Surrogate-model predictions

rhenium diboride-structured ReB₂(10−10) covered by Ag(001) / estimated r2SCAN+rVV10 (remark: this method has passed no lab check, and failed one on pairs that react) / interfacial work of separation: 3 J/m2
P63/mmc Nb2GaC(0001) on Fd-3m HfW2(111) / estimated r2SCAN+rVV10 / interfacial work of separation: 6.4 J/m2